Surrogate-model predictions

compound	functional	remark	work of separation [J m⁻²]
TaC(110) (rock salt structure) with a La(001) overlayer	ML-estimated r²SCAN+rVV10	this method has passed no lab check, and failed one on pairs that react	3.71
tetragonal Ti$_4$O$_5$(101) on top of CsCl-type LiTl(110)	ML-estimated r²SCAN+rVV10	-	1.91
hexagonal InN(0001)A on top of trigonal SrMg$_2$N$_2$(0001)	ML-estimated r²SCAN+rVV10	-	2.46
bcc W(100) on top of rhombohedral CaUO$_4$(01$\bar{1}$2)	ML-estimated r²SCAN+rVV10	this method failed a lab check: work of separation	3.32
P6/mmm SrPd5(10-10) on Fm-3m ZrN(100)	ML-estimated r²SCAN+rVV10	-	3.02
P-62m Pt2Ge(10-10) on Fm-3m PbSe(100)	ML-estimated r²SCAN+rVV10	this method failed a lab check: work of separation	1.2
P63/mmc Tc(0001) on Fm-3m CaO(100)	ML-estimated r²SCAN+rVV10	this method failed a lab check: work of separation	1.18
P2/c ScNbO4(110) on Pnma GdGaO3(100)	ML-estimated r²SCAN+rVV10	-	2.32
fcc Cu(100) on top of cubic Cs$_2$TeCl$_6$(110)	ML-estimated r²SCAN+rVV10	this method failed a lab check: work of separation	0.38
P63/mmc Er(10-10) on Pm-3m HoMg(110)	ML-estimated r²SCAN+rVV10	-	2.04
F-43m GaAs(110) on P-43m Cu3TaS4(110)	ML-estimated r²SCAN+rVV10	-	0.83
AuCu3-type TmIn$_3$(110) on top of orthorhombic Ag$_3$Sn(001)	ML-estimated r²SCAN+rVV10	-	1.6
hexagonal NbN(10$\bar{1}$0) on top of AuCu3-type TmIn$_3$(111)	ML-estimated r²SCAN+rVV10	-	1.71
cubic InSb(110) on top of hexagonal CdS(11$\bar{2}$0)	ML-estimated r²SCAN+rVV10	-	0.39
Cmc21 Gd3GaO6(110) on Cmc21 Zn2PN3(100)	ML-estimated r²SCAN+rVV10	-	1.41
tetragonal Nb$_3$B$_2$(110) on top of rock-salt InTe(100)	ML-estimated r²SCAN+rVV10	-	2.52
anti-ThCr2Si2-type La$_2$BiO$_2$(101) on top of cubic LaRh$_2$(100)	ML-estimated r²SCAN+rVV10	-	2.12
orthorhombic InVO$_4$(010) on top of trigonal CaZn$_2$P$_2$(0001)	ML-estimated r²SCAN+rVV10	-	0.79
cubic YZn(110) on top of cubic YB$_6$(111)	ML-estimated r²SCAN+rVV10	-	2.31
R3m MoS2(0001) on Cmc21 Ge2ON2(110)	ML-estimated r²SCAN+rVV10	-	0.37
orthorhombic PdGe(101) on top of cubic TiNiSn(110)	ML-estimated r²SCAN+rVV10	this method failed a lab check: work of separation	2.75
I4/m Nb5Se4(110) on Fm-3m HfC(100)	ML-estimated r²SCAN+rVV10	-	1.52
D022 NbGa$_3$(001) on top of B2 HoMg(100)	ML-estimated r²SCAN+rVV10	-	3.04
tetragonal W$_5$Si$_3$(110) on top of cubic SrTe(100)	ML-estimated r²SCAN+rVV10	this method failed a lab check: work of separation	1.08
LiCl(001) (rock salt structure) with a K(110) overlayer	ML-estimated r²SCAN+rVV10	this method failed a lab check: a work of adhesion's change between two substrates	0.33
fcc Pt(111) on top of cubic Cs$_2$TeCl$_6$(110)	ML-estimated r²SCAN+rVV10	this method failed a lab check: work of separation	0.55
hexagonal Pt$_2$B(10$\bar{1}$0) on top of hexagonal Re(0001)	ML-estimated r²SCAN+rVV10	-	4.49
β-Mo$_2$N(101) on top of fluorite-type NiSi$_2$(111)	ML-estimated r²SCAN+rVV10	-	4.28
tetragonal Nb$_4$N$_5$(001) on top of tetragonal VNi$_3$(001)	ML-estimated r²SCAN+rVV10	-	3.36
cubic TiW(110) [bcc (110)] on top of hexagonal Pd$_2$Si(10$\bar{1}$0)	ML-estimated r²SCAN+rVV10	-	4.32
Fm-3m YP(100) on P6/mmm SrAg5(0001)	ML-estimated r²SCAN+rVV10	-	1.29
Cmcm ZrSi(001) on P-3m1 MgBe2N2(0001)	ML-estimated r²SCAN+rVV10	this method failed a lab check: work of separation	1.03